Machine-learning estimates, not calculations

{"formula": "film of Zr2Si (101) [I4/mcm] on MgSe (100) [Fm-3m]", "xc": "ML-predicted r2SCAN+rVV10", "remark": "this method failed a lab check: work of separation", "work of interfacial separation [J/m²]": 1.22}
{"formula": "film of Ir (111) [Fm-3m] on Li (110) [Im-3m]", "xc": "ML-predicted r2SCAN+rVV10", "work of interfacial separation [J/m²]": 3.21}
{"formula": "film of PrH2 (110) [Fm-3m] on CoB (210) [Pnma]", "xc": "ML-predicted r2SCAN+rVV10", "work of interfacial separation [J/m²]": 2.3}
{"formula": "Ag (111)–Mo2C (111) interface", "xc": "ML-predicted r2SCAN+rVV10", "remark": "this method has passed no lab check, and failed one on pairs that react", "work of separation (WoS) [J/m²]": 2.33}
{"formula": "Al3Sc (111)–layered boron nitride-structured BN (0001) interface", "xc": "ML-predicted r2SCAN+rVV10", "remark": "this method failed its lab check", "work of separation (WoS) [J/m²]": 0.33}
{"formula": "film of HfTe3 (001) [P21/m] on Be (10-10) [P63/mmc]", "xc": "ML-predicted r2SCAN+rVV10", "work of interfacial separation [J/m²]": 0.72}
{"formula": "film of Ag (110) [Fm-3m] on CaZn2P2 (0001) [P-3m1]", "xc": "ML-predicted r2SCAN+rVV10", "remark": "this method failed a lab check: work of separation", "work of interfacial separation [J/m²]": 1.23}
{"formula": "film of NiSb (10-11) [P63/mmc] on Cs2O (0001) [R-3m]", "xc": "ML-predicted r2SCAN+rVV10", "remark": "this method failed a lab check: work of separation", "work of interfacial separation [J/m²]": 0.52}
{"formula": "film of Fe (100) [Im-3m] on XeF2 (101) [I4/mmm]", "xc": "ML-predicted r2SCAN+rVV10", "remark": "this method failed a lab check: work of separation", "work of interfacial separation [J/m²]": 2.96}
{"formula": "film of HfB2 (10-11) [P6/mmm] on Bi2Se3 (0001) [R-3m]", "xc": "ML-predicted r2SCAN+rVV10", "remark": "this method failed a lab check: work of separation", "work of interfacial separation [J/m²]": 1.14}
{"formula": "film of HfRu (100) [Pm-3m] on Rb2Te (111) [Fm-3m]", "xc": "ML-predicted r2SCAN+rVV10", "remark": "this method failed a lab check: work of separation", "work of interfacial separation [J/m²]": 0.99}
{"formula": "film of ScAuSn (110) [F-43m] on CrSi2 (10-10) [P6222]", "xc": "ML-predicted r2SCAN+rVV10", "work of interfacial separation [J/m²]": 3.19}
{"formula": "P-6m2 MoP(10-10) on Pm-3n Mo3Ge(100)", "xc": "ML-predicted r2SCAN+rVV10", "work of interfacial separation [J/m²]": 3.69}
{"formula": "film of TaNi2 (001) [I4/mmm] on Fe (110) [Im-3m]", "xc": "ML-predicted r2SCAN+rVV10", "work of interfacial separation [J/m²]": 4.34}
{"formula": "film of TiC (100) [Fm-3m] on NaI (100) [Fm-3m]", "xc": "ML-predicted r2SCAN+rVV10", "remark": "this method failed a lab check: work of separation", "work of interfacial separation [J/m²]": 0.32}
{"formula": "film of Er (10-10) [P63/mmc] on La (110) [Fm-3m]", "xc": "ML-predicted r2SCAN+rVV10", "work of interfacial separation [J/m²]": 1.86}